CoTeO4 in Cmcm (at 300 K) was studied in ML-r2SCAN+U, where its isotopically pure lattice thermal conductivity equals 9.3 W/(m K).